Learned estimates of DFT results for possibly hypothetical materials:

crystal  symmetry  theory  remark  magnetic moment [μB/atom]
BiGaTiS5  P21/m, No. 11  ML-r2SCAN+rVV10  -  0.00
K4HfSe4  P42/nmc, No. 137  ML-r2SCAN+rVV10  -  0.00
HoAsS  P213, No. 198  ML-r²SCAN  4f moments left out  0.00
LaIr2GaSn  P4/nmm, No. 129  ML-r²SCAN  -  0.00